Approximate values from a learned model for materials that may not exist (not first-principles results)

| Compound | Space group | System | Method | Remark | Result |
|---|---|---|---|---|---|
| Sm5PS5 | C2/m | - | ML-r2SCAN | - | G 47.0 GPa |
| I41/a BaAu2O4(100) on R3m MoS2(0001) | - | - | ML-r2SCAN+rVV10 | this method failed a lab check | work of separation W_sep 0.66 J/m² |
| HfGe4O10 (010) | Pnnm | - | ML-r2SCAN | - | surface formation energy 1.05 J/m² |
| Ge3N4 | P31c | Ga on Ge's site | an ML model of the study of a defect (r2SCAN, against HSE06's band edges) | further charges may be stable | formation energy of the defect with the Fermi level at mid-gap, under growth conditions that favour it 0.93 eV |
| intermetallic Hf3Co2Rh (111) | P4/mmm | - | ML-r2SCAN | - | surface formation energy 2.27 J/m² |
| Ba2In2Se5 (barium indium selenide) | Ima2 | (010) facet | ML-r2SCAN+rVV10 | - | VBM depth below vacuum 5.72 eV |
| AsP2O7 | P1 | - | ML-r2SCAN | - | total (electronic + ionic) dielectric constant 9.4 |
| Cs2NaPaS4 (cesium sodium protactinium sulfide) | P2/m | - | ML-r2SCAN+rVV10 | - | formation enthalpy -1.70 eV per atom |
| Ti3SiC2/BeTe(001) stack | - | - | ML-r2SCAN with HSE06 band edges | this method failed a lab check | electron barrier height 1.34 eV |
| monolayer phosphorene on Cu(110) | - | - | ML-r2SCAN+rVV10 | - | work of separation without relaxation 1.67 J/m² |
| MgSrSiO4 | Pnma | - | ML-HSE06 with spin-orbit coupling where it matters, over all directions | - | effective mass of electrons 0.44 m₀ |
| Sr2K2SnS7 (strontium potassium tin sulfide) | P21/m | - | ML-HSE06 with spin-orbit coupling where it matters, over all directions | - | effective mass of electrons 0.74 m₀ |
| Ti3Ru4Ge (titanium ruthenium germanide) | Pmmm | neutral V_Ru, Ru-rich | ML-r2SCAN | - | formation energy E_f 1.92 eV |
| ZrRu2 on AlN(000-1) | - | - | ML-r2SCAN | - | interface energy 1.76 J/m² |
| intermetallic TaCo6Ga | Fm-3m | - | ML-r2SCAN | - | compression modulus 190 GPa |
| intermetallic Cu2ZnAl2 | Pmmn | - | ML-r2SCAN | - | G 64 GPa |